# ML estimates for materials that may not exist

ML-r2SCAN+rVV10 gives the (111) surface of Cs2PbCd2Te4 in No. 225 a surface energy of 0.33 J/m2.
ML-r2SCAN+rVV10 predicts that the (11-1) surface of CeH2Cl6 in No. 15 has an ionization energy of 8.10 eV.
ML-r²SCAN gives amorphous iron-titanium-boron (78 at.% Fe, 8 at.% Ti and 14 at.% B) (remark: a learned potential made the glass) a density of 7.16 g/cm³.
ML-r²SCAN predicts that the (110) surface of Pd6AgSn5 in Cmmm has a surface energy of 0.84 J/m2.
ML-r²SCAN predicts that Mg in Ti at 650 K has a free energy of segregation to grain boundaries of -0.17 eV.
ML-r2SCAN+rVV10 predicts that Pa4CrIn2Sb2O18 in No. 2 has an estimated band gap of 0.67 eV.
ML-r²SCAN predicts that Ba2NbOIr3 in No. 71 has a plasma frequency of 3.77 eV.
ML-r²SCAN predicts that one iridium and one silicon atom with their lattice sites swapped in ThCr2Si2-type YIr2Si2 (charge: 0) has an energy to exchange two nearby atoms of 3.45 eV.
an ML model of a dielectric-dependent hybrid with spin–orbit coupling gives KNbO3/LaGa0.5Sc0.5O3 on La0.5Bi0.5Al0.5Sc0.5O3(001) (remark: this method failed a lab check) a hole barrier from the first layer into the second of 0.02 eV.
ML-r²SCAN predicts that a neutral vacancy on the S sublattice in CsY3S4 in No. 194 (S-rich) has a defect formation energy of 4.88 eV.
ML-r²SCAN gives In5Sn7 in No. 25 a bulk modulus of 44.1 GPa.
ML-HSE06 gives N on Se's site in LiGeSe2 in P-1 (remark: further charges may be stable) a transition level above valence band (0/-1) of 0.63 eV.
ML-r²SCAN gives the (31-2) surface of Ti4NbN4 in No. 12 an adsorption energy of CO by r2SCAN of -2.85 eV.
ML-r²SCAN predicts that Ta4Re3C4 in I4/mmm has a phonon-limited resistivity at 300 K of 28.2 μΩ cm.
ML-r2SCAN+U predicts that Cu2GeO4 in C2/m has a bulk modulus of 110 GPa.
ML-r²SCAN predicts that Y8Al11Ga2Fe9Ir2 in No. 65 has a plasma frequency of 1.93 eV.
ML-r²SCAN gives Zr2Mn6GeO12 in Cmc21 a hole mass of 8.5 m_e.
ML-r2SCAN with HSE06 band edges gives MgRh on GaP (100) (remark: this method failed a lab check) an electron barrier of 1.23 eV.
ML-r²SCAN gives a largely disordered Sc3Os electrode on HfO2 (remark: a learned potential made the glass; this method failed a lab check) an effective work function of 3.44 eV.
ML-r²SCAN gives AgBi3O6 in P21/c a static permittivity of 36.5.
ML-r2SCAN+rVV10 with HSE06 band edges gives P-3m1 Ag2F(10-10) on Fm-3m Rb2PbCl6(111) (remark: this method failed a lab check) an electron barrier of -0.04 eV.
ML-r²SCAN predicts that Sc2AlTl3Se6 in No. 227 has an energy of formation of -1.15 eV/atom.
ML-r²SCAN predicts that Pt in dilute solid solution in zirconium in No. 194 has a heat of solution from its element of -1.28 eV.
ML-r2SCAN+rVV10 gives melt-quenched amorphous phosphorus-tellurium-sulfur (3 at.% P, 38 at.% Te and 59 at.% S) (remark: a learned potential made the glass) a formation energy of 0.10 eV/atom.
ML-r2SCAN+U predicts that GeMn2F6 in No. 162 has a bulk modulus of 75 GPa.
ML-r2SCAN+rVV10 predicts that I-42m Cu2ZnSiTe4 (001) on P6_3/mmc CuAlO2 (11-20) (remark: this method failed a lab check) has a work of separation of 0.73 J/m².
an ML model of a dielectric-dependent hybrid with spin–orbit coupling predicts that BiSc0.25Al0.75O3/BaGe0.25Ti0.75O3, pseudomorphic on LSAT(001) (remark: this method failed a lab check) has an electron barrier from the first layer into the second of -0.46 eV.
ML-r²SCAN predicts that a crystalline TaAlN2 electrode on HfO2 (remark: a learned potential made the glass; this method failed a lab check) has an effective work function of 3.94 eV.
ML-r²SCAN predicts that Ba2Ra2Y2Ni6O13 in No. 69 has a shear modulus of 52 GPa.
ML-r2SCAN+rVV10 gives melt-quenched amorphous B32.7Ba4.5Al3.7O59.1 (remark: a learned potential made the glass) a formation energy of -2.72 eV/atom.
ML-r2SCAN with HSE06 band edges gives NiAl on 6H-SiC (000-1) (remark: this method failed a lab check) an electron barrier of 1.27 eV.
ML-r2SCAN+rVV10 with HSE06 band edges predicts that the P2_1 HfZrO4 (001) [ferroelectric hafnia (100)]/F-43m BN (110) heterointerface has a valence offset (film less substrate) of -1.66 eV.